cubic nickel monoaluminide (110)/tetragonal magnesium silicon arsenide (101) interface
functional: ML-r2SCAN+rVV10 with HSE06 band edges
remark: this method failed a lab check
Φ<sub>Bn</sub>: 0.9 eV

α-Al(100)/hexagonal sodium phosphide (0001) interface
functional: ML-r2SCAN+rVV10 with HSE06 band edges
remark: this method failed a lab check
Φ<sub>Bn</sub>: 0.3 eV

orthorhombic molybdenum diphosphide (010)/perovskite gadolinium scandate (001) interface
functional: ML-r2SCAN+rVV10 with HSE06 band edges
remark: this method failed a lab check; 4f levels left out
Φ<sub>Bn</sub>: 2.9 eV

hexagonal Zr<sub>5</sub>Si<sub>3</sub>(10-10)/rhombohedral bismuth telluride (0001) interface
functional: ML-r2SCAN+rVV10 with HSE06 band edges
remark: this method failed a lab check
Φ<sub>Bn</sub>: -0.5 eV

Fm-3m Pd(110) on Fm-3m CaO(100)
functional: ML-r2SCAN+rVV10 with HSE06 band edges
remark: this method failed a lab check
Φ<sub>Bn</sub>: 2.8 eV

orthorhombic IrGe(001)/rhombohedral germanium telluride (11-20) interface
functional: ML-r2SCAN+rVV10 with HSE06 band edges
remark: this method failed a lab check
Φ<sub>Bn</sub>: 0.7 eV

tetragonal NbPd<sub>3</sub>(112)/rhombohedral gallium fluoride (10-11) interface
functional: ML-r2SCAN+rVV10 with HSE06 band edges
remark: this method failed a lab check
Φ<sub>Bn</sub>: 1.8 eV

rhombohedral bismuth(01-12)/hexagonal silicon nitride (0001) interface
functional: ML-r2SCAN+rVV10 with HSE06 band edges
remark: this method failed a lab check
Φ<sub>Bn</sub>: 4.5 eV

Cmcm LaRh(010) on Pbcm CaNb2O4(010)
functional: ML-r2SCAN+rVV10 with HSE06 band edges
remark: this method failed a lab check
Φ<sub>Bn</sub>: 1.7 eV

cubic TiRu(110)/monoclinic alumina(100) interface
functional: ML-r2SCAN+rVV10 with HSE06 band edges
remark: this method failed a lab check
Φ<sub>Bn</sub>: 1.9 eV

I4/mmm Y2BiO2(101) on I4/mmm Dy2O2Te(101)
functional: ML-r2SCAN+rVV10 with HSE06 band edges
remark: this method failed a lab check; 4f levels left out
Φ<sub>Bn</sub>: 0.6 eV

orthorhombic copper germanide (100)/ThAg<sub>2</sub>As<sub>2</sub>(0001) (P-3m1) interface
functional: ML-r2SCAN+rVV10 with HSE06 band edges
remark: this method failed a lab check
Φ<sub>Bn</sub>: 0.5 eV

tetragonal niobium phosphide (001)/trigonal tellurium(10-10) interface, fit 2
functional: ML-r2SCAN+rVV10 with HSE06 band edges
remark: this method failed a lab check
Φ<sub>Bn</sub>: 0.4 eV

cubic iridium(111)/cubic lithium telluride (111) interface
functional: ML-r2SCAN+rVV10 with HSE06 band edges
remark: this method failed a lab check
Φ<sub>Bn</sub>: 1.1 eV

trigonal tantalum hemicarbide (0001)/cubic calcium fluoride (110) interface
functional: ML-r2SCAN+rVV10 with HSE06 band edges
remark: this method failed a lab check
Φ<sub>Bn</sub>: 2.6 eV

cubic titanium nitride (100)/zircon-type calcium chromate (101) interface
functional: ML-r2SCAN+rVV10 with HSE06 band edges
remark: this method failed a lab check
Φ<sub>Bn</sub>: 0.2 eV

hexagonal niobium disilicide (10-10)/tetragonal zinc gallium selenide (100) interface, fit 2
functional: ML-r2SCAN+rVV10 with HSE06 band edges
remark: this method failed a lab check
Φ<sub>Bn</sub>: 1.1 eV

tetragonal PdHg(101)/NaCl-type lithium hydride (100) interface
functional: ML-r2SCAN+rVV10 with HSE06 band edges
remark: this method failed a lab check
Φ<sub>Bn</sub>: 1.8 eV

tantalum nitride (10-11) (P-62m)/tetragonal Ca<sub>4</sub>As<sub>2</sub>O(001) interface
functional: ML-r2SCAN+rVV10 with HSE06 band edges
remark: this method failed a lab check
Φ<sub>Bn</sub>: 0.6 eV

hexagonal tungsten mononitride (10-10)/hexagonal zinc oxide (10-10) interface
functional: ML-r2SCAN+rVV10 with HSE06 band edges
remark: this method failed a lab check
Φ<sub>Bn</sub>: 0.0 eV

Fm-3m Pt(100) on P42/mnm SnO2(110)
functional: ML-r2SCAN+rVV10 with HSE06 band edges
remark: this method failed a lab check
Φ<sub>Bn</sub>: 0.2 eV

trigonal titanium diselenide (0001)/rhombohedral germanium telluride (11-20) interface
functional: ML-r2SCAN+rVV10 with HSE06 band edges
remark: this method failed a lab check
Φ<sub>Bn</sub>: 0.9 eV

Fm-3m Ag(100) on P21 Te2O5(10-1)
functional: ML-r2SCAN+rVV10 with HSE06 band edges
remark: this method failed a lab check
Φ<sub>Bn</sub>: 0.7 eV

tetragonal Mo<sub>3</sub>B<sub>2</sub>(201)/orthorhombic calcium orthostannate (010) interface
functional: ML-r2SCAN+rVV10 with HSE06 band edges
remark: this method failed a lab check
Φ<sub>Bn</sub>: 0.9 eV